According to ML-r2SCAN, the neutral C vacancy in Zn2Fe2C (P-3m1, No. 164) (C-rich conditions) has an energy of formation of 0.8 eV.

At the ML-r2SCAN level, a neutral Ba vacancy in Ba3SrGa4Pt2O14 (P21/m) (Ba-rich) shows an energy of formation of 8.6 eV.

According to ML-r2SCAN+rVV10, the neutral P vacancy in Cu2NaPSe4 (I-42m, No. 121) (P-rich conditions) has an energy of formation of 2.2 eV.

At the ML-r2SCAN level, the neutral La vacancy in Cu17Co51La6Sr2 (R-3m, No. 166) (La-rich conditions) shows an energy of formation of 3.2 eV.

At the ML-r2SCAN+rVV10 level, the neutral Cu vacancy in VCuRb2Se4 (Fddd, No. 70) (Cu-rich conditions) shows an energy of formation of 1.5 eV.

At the ML-r2SCAN level, the neutral S vacancy in Sc4BeN2S (P-6m2, No. 187) (S-rich conditions) shows an energy of formation of 4.3 eV.

According to ML-r2SCAN, the neutral O vacancy in Ti2CO (I4_1/amd, No. 141) (O-rich conditions) has an energy of formation of 5.2 eV.

According to ML-r2SCAN, a neutral Si vacancy in YbSi (Cmcm) (Si-rich) has an energy of formation of 2.3 eV.

At the ML-r2SCAN level, the neutral S vacancy in IrAgS2 (P6_3/mmc, No. 194) (S-rich conditions) shows an energy of formation of 2.7 eV.

At the ML-r2SCAN level, the neutral Cl vacancy in Pd3Cl (Cmce, No. 64) (Cl-rich conditions) shows an energy of formation of 2.0 eV.

At the ML-r2SCAN level, the neutral Cl vacancy in Zn5OCl4 (Immm, No. 71) (Cl-rich conditions) shows an energy of formation of 2.9 eV.

According to ML-r2SCAN, a neutral Se vacancy in Cs2MnP2Se6 (P21/c) (Se-rich) has an energy of formation of 1.1 eV.

According to ML-r2SCAN, the neutral O vacancy in RbPmO2 (R-3m, No. 166) (O-rich conditions) has an energy of formation of 6.8 eV.

According to ML-r2SCAN+rVV10, the neutral vanadium vacancy in Na4CV2O7·2H2O (P-4, No. 81) (V-rich conditions) has an energy of formation of 7.0 eV.

According to ML-r2SCAN+rVV10, the neutral Ag vacancy in V5CuBiAg5Rb12Te24 (P1, No. 1) (Ag-rich conditions) has an energy of formation of 0.9 eV.

According to ML-r2SCAN, the neutral S vacancy in Ce3Cu2S7 (P2_1/c, No. 14) (S-rich conditions) has an energy of formation of 1.0 eV.

At the ML-r2SCAN level, the neutral Se vacancy in Mg5Se4S (Immm, No. 71) (Se-rich conditions) shows an energy of formation of 4.4 eV.

At the ML-r2SCAN level, a neutral O vacancy in CdIr2(AsO4)2 (R-3) (O-rich) shows an energy of formation of 2.4 eV.

At the ML-r2SCAN level, the neutral O vacancy in Fe3VTa2O12 (P-1, No. 2) (O-rich conditions) shows an energy of formation of 3.2 eV.

At the ML-r2SCAN+rVV10 level, the neutral Se vacancy in Cd5Sm5K5Se9S6 (Cmcm, No. 63) (Se-rich conditions) shows an energy of formation of 3.1 eV.

According to ML-r2SCAN+rVV10, the neutral Np vacancy in Np2Rb2S5 (Cmce, No. 64) (Np-rich conditions) has an energy of formation of 6.9 eV.

At the ML-r2SCAN+U level, a neutral O vacancy in BaYNiO4 (P4/nmm) (O-rich) shows an energy of formation of 1.1 eV.

At the ML-r2SCAN level, a neutral Ge vacancy in Sc6Ge4O17 (P2/c) (Ge-rich) shows an energy of formation of 9.0 eV.

According to ML-r2SCAN, the neutral La vacancy in Cu2Pt2La (P4/nmm, No. 129) (La-rich conditions) has an energy of formation of 4.8 eV.